Approximate values: calculated results with some random noise added.

We consider the lithium interstitial defect at the interface formed by Si₀.₅Ge₀.₅ on the (001) face of germanium (1.55×10¹⁴ atoms/cm²) (remark: the alloy is an ordered stand-in), for which the approximate hybrid DFT (HSE06) segregation energy (from the interior of Ge) is -0.10 eV.
Evaluating the segregation energy (from the interior of GaAs) for Bi substituting for As at the Al₀.₅Ga₀.₅As/GaAs(001) heterointerface (1.56×10¹⁴ atoms/cm²) with approximate hybrid DFT (HSE06) gives about -0.05 eV.
In the case of Bi substituting for N at the In₀.₂₅Ga₀.₇₅N/GaN(0001) heterointerface (0.95×10¹⁴ atoms/cm²), the segregation energy (from the interior of In0.25Ga0.75N) from approximate DFT (r2SCAN) is about 0.04 eV.
With the approximate DFT (r2SCAN) functional, the segregation energy (from the interior of In0.25Ga0.75As) for P substituting for As at the In₀.₂₅Ga₀.₇₅As/GaAs(001) heterointerface (1.56×10¹⁴ atoms/cm²) works out to -0.01 eV.
If approximate hybrid DFT (HSE06) is used for the fluorine interstitial defect at the interface formed by Si₀.₅Ge₀.₅ on the (110) face of silicon (1.19×10¹⁴ atoms/cm²) (remark: the alloy is an ordered stand-in), the resulting segregation energy (from the interior of Si0.5Ge0.5) is 0.02 eV.
If you need the segregation energy (from the interior of Si0.5Ge0.5) for the Si₀.₅Ge₀.₅/Ge(001) heterojunction with an interfacial Ge or Si atom replaced by Ga (0.78×10¹⁴ atoms/cm²) (remark: the alloy is an ordered stand-in), approximate DFT (r2SCAN) gives about -0.14 eV.
Result for Fe in place of Al or Ga at the interface of AlAs on GaAs(001) (1.56×10¹⁴ per cm²), approximate hybrid DFT (HSE06) level, segregation energy (from the interior of AlAs): 0.0 eV.
With exchange and correlation described by approximate DFT (r2SCAN), the segregation energy (from the interior of Si) for the Si/Si₀.₇₅Ge₀.₂₅(001) heterostructure with S replacing an interfacial Ge or Si atom (1.66×10¹⁴ atoms/cm²) (remark: the alloy is an ordered stand-in) is -0.06 eV.
Going by approximate hybrid DFT (HSE06), the segregation energy (from the interior of Si0.75Ge0.25) for Mg substituting for Ge or Si at the Si₀.₇₅Ge₀.₂₅/Si(001) heterointerface (1.69×10¹⁴ atoms/cm²) (remark: the alloy is an ordered stand-in) should be about 0.09 eV.
Going by approximate DFT (r2SCAN), the segregation energy (from the interior of GaAs) for interstitial Cu at the AlAs/GaAs(001) interface (1.56×10¹⁴ atoms/cm²) should be about -0.2 eV.
Note on Bi substituting for As at the In₀.₂₅Ga₀.₇₅As/GaAs(001) heterointerface (1.56×10¹⁴ atoms/cm²): segregation energy (from the interior of In0.25Ga0.75As) with approximate DFT (r2SCAN) is about 0.01 eV.
Within approximate hybrid DFT (HSE06), the segregation energy (from the interior of In0.5Ga0.5P) for C substituting for As or P at the In₀.₅Ga₀.₅P/GaAs(001) interface (1.56×10¹⁴ atoms/cm²) comes to about -0.3 eV.
For a system consisting of C in place of N at the interface of Al0.25Ga0.75N on GaN(0001) (2.85×10¹⁴ per cm²), the approximate hybrid DFT (HSE06) segregation energy (from the interior of GaN) is 0.04 eV.
The approximate hybrid DFT (HSE06) data give the segregation energy (from the interior of In0.5Ga0.5As) for S substituting for As or P at the In₀.₅Ga₀.₅As/InP(001) interface (1.43×10¹⁴ atoms/cm²) as about -0.05 eV.
The value we adopt for the approximate DFT (r2SCAN) segregation energy (from the interior of GaAs) of Ge substituting for Al or Ga at the Al₀.₂₅Ga₀.₇₅As/GaAs(001) interface (1.56×10¹⁴ atoms/cm²) is about -0.02 eV.
For reference, the approximate hybrid DFT (HSE06) segregation energy (from the interior of GaAs) for Cd in place of Al or Ga at the interface of Al0.25Ga0.75As on GaAs(001) (1.56×10¹⁴ per cm²) is -0.03 eV.
Entry for the Ge/Si(111) heterojunction with Zn on an interfacial Ge or Si site (1.95×10¹⁴ atoms/cm²): approximate DFT (r2SCAN) segregation energy (from the interior of Si) = about -0.9 eV.
Checked the approximate DFT (r2SCAN) segregation energy (from the interior of Si) for the Si/Si₀.₇₅Ge₀.₂₅(001) heterostructure with B replacing an interfacial Ge or Si atom (0.83×10¹⁴ atoms/cm²) (remark: the alloy is an ordered stand-in) and got about -0.05 eV.
